Estimated by a model fitted to DFT

Within ML-predicted HSE06, a single Sn atom replacing W immediately neighbouring Mo occupying one W site in tungstenite (WS2) [P63/mmc] (remark: shallow levels aren't counted) is found to have a position of the -1/-2 level above the VBM of 0.6 eV.

Within estimated HSE06, the first-neighbour pair formed by an interstitial Fe atom and substitutional Sn on the Ge site in α-Ge is found to have a reaction energy gain for Sn_Ge(0) + Fe_i(+1) → Sn_Ge–Fe_i(+1) of 0.04 eV.

Within surrogate HSE06, the nearest-neighbour configuration of a single P atom replacing O and Y occupying one Hf site in monoclinic HfO2 is found to have an equilibrium binding energy at the conduction band's bottom of -0.25 eV.

Within surrogate HSE06, N substituting for O and one Be atom in place of a host Al atom on neighbouring sites in corundum (Al2O3) is found to have an energy released by the reaction Be_Al(-1) + N_O(0) → Be_Al–N_O(-1) of 0.22 eV.

Within estimated HSE06, the first-neighbour pair formed by Fe substituting for Al and In on the Al sublattice in wurtzite AlN [P63mc] is found to have a fixed-charge binding energy for Fe_Al(+1) + In_Al(0) → Fe_Al–In_Al(+1) of 0.04 eV.

The Cu_Si–V_Si complex [-1] in Si [Fd-3m] (diamond-cubic) was studied in estimated HSE06, where its rate-limiting migration barrier equals 1.42 eV.

Within surrogate HSE06, the 1NN complex of one Nb atom in place of a host Ga atom with interstitial Ga in wurtzite GaN is found to have a binding energy with the Fermi level at the conduction band's bottom of 1.57 eV.

Within ML-predicted HSE06, the nearest-neighbour pair of the N_O substitutional defect and C at a site normally held by O in hafnon (HfSiO4) is found to have a neutral complex dissociation energy of 2.38 eV.

Zr at a site normally held by Si adjacent to a single Cu atom replacing Si in alpha-quartz SiO2 was studied in ML-HSE06, where its binding energy of the pair in charge state +1 equals 0.63 eV.

Within estimated r2SCAN, Ti on interstitial sites in charge state 0 in SiC [P63mc] (4H) is found to have a migration barrier of 2.72 eV.

Within estimated HSE06, mobile interstitial Sb in the +5 charge state in Y3Al5O12 (garnet) is found to have a migration energy of 2.1 eV.

Si on F's site next to Ti on Ca's site in alpha-CaF2 was studied in ML-HSE06, where its complex binding energy, Si_F(+3) + Ti_Ca(+2) → Si_F–Ti_Ca(+5) equals -0.13 eV.

Within surrogate HSE06, Be substituting for Zr next to an interstitial F atom in monoclinic ZrO2 (remark: shallow levels aren't counted) is found to have a location of ε(-1/-3) above the valence band edge of 2.29 eV.

Within ML-estimated HSE06, the nearest-neighbour pair of interstitial O and Cr at an interstitial site in β-Si3N4 is found to have a charge-conserving binding energy for Cr_i(+1) + O_i(-1) → Cr_i–O_i(0) of 2.66 eV.

Within surrogate r2SCAN, Hf interstitial, q = +2 in β-Ga2O3 is found to have a migration barrier of 1.74 eV.

The Nb_Ga-Ti_Ga pair in zinc-blende GaAs [F-43m] was studied in ML-predicted HSE06, where its neutral complex dissociation energy equals 0.18 eV.

Within ML-r2SCAN, the Sb interstitial with charge +1 in rock-salt MgO is found to have a migration enthalpy of 1.05 eV.

Within surrogate HSE06, a complex of the Fe_B substitutional defect and the O-on-N substitution at nearest-neighbour separation in h-BN [P63/mmc] (remark: shallow levels aren't counted) is found to have a transition level above valence band (0/-1) of 5.25 eV.

Within ML-predicted HSE06, W on Hf's site next to interstitial C in HfZrO4 [Pc] (an ordered alloy) is found to have a binding energy (Fermi level at the conduction band's bottom) of 0.16 eV.

Substitutional Se on the O sublattice diffusing with a O vacancy in charge state -2 in BeO [P63mc] (wurtzite) was studied in estimated r2SCAN, where its migration energy equals 5.69 eV.

The 1NN complex of Be on the Zn sublattice with Ag on the Zn sublattice in wurtzite ZnO [P63mc] was studied in surrogate HSE06, where its binding energy in the neutral charge state equals 0.32 eV.

Hf_Zn with a neighbouring V_Zn carrying total charge -2 in ZnTe [F-43m] (zinc-blende) was studied in ML-predicted r2SCAN, where its energy barrier for diffusion (excluding formation) equals 1.59 eV.

Within ML-estimated HSE06, a nearest-neighbor pair of an iron interstitial and a gallium vacancy in zinc-blende GaP is found to have a binding energy with the Fermi level at the conduction band's bottom of 1.03 eV.

Within surrogate r2SCAN, Se migration by the interstitial mechanism in YOF [R-3m] (rhombohedral, charge +2) is found to have a long-range migration barrier of 1.54 eV.